crystal & symmetry & method & result \\
\hline
HgZnF6 & R-3m & ML-DFT (r2SCAN) & unscreened plasma energy of free electrons 2.2 eV \\
Mg14CuBaO16 & P4/mmm & ML-DFT (r2SCAN) & electron mass (in the ab plane) 6 m_e \\